Estimates for ideal, clean interfaces

* Cmmm Nb5B6(010) on P42/mnm MoO2(100): ML-estimated r²SCAN+rVV10 work of separation W_sep 3.3 J/m^2
* Fm-3m vanadium dihydride (111) grown on C2/m Ga4GeO8 (20-1): ML-estimated r²SCAN+rVV10 (remark: this method failed a lab check: work of separation) work of separation W_sep 1.03 J/m^2
* I4_1md tantalum phosphide (001) grown on P6/mmm CoSn (10-10): ML-estimated r²SCAN+rVV10 work of separation W_sep 4.02 J/m^2
* Fm-3m Pt(100) on F-43m ZnS(110): ML-estimated r²SCAN+rVV10 (remark: this method failed a lab check: work of separation) work of separation W_sep 1.94 J/m^2